Approximate values from a learned model for materials that may not exist (not first-principles results)

[ML-r²SCAN with HSE06 band edges] tetragonal CdAu2O4 (I41/amd), Mn_Cd defect, in the growth that favours it most (remark: further charges may be stable): formation energy with Fermi level in mid gap = 0.7 eV
[ML-r²SCAN with HSE06 band edges] TlAlGeS3 (P21/m), P on S's site, in the growth that favours it most (remark: further charges may be stable): formation energy with Fermi level in mid gap = 0.2 eV
[ML-r²SCAN+rVV10 with HSE06 band edges] orthorhombic Cd4Te3S (Pmn21), V_Cd defect, in the growth that favours it most (remark: further charges may be stable): formation energy with Fermi level in mid gap = 1.4 eV
[ML-r²SCAN+rVV10 with HSE06 band edges] monoclinic Mg2MnTe3 (Cc), H_i defect, in the growth that favours it most (remark: further charges may be stable): formation energy with Fermi level in mid gap = 1.7 eV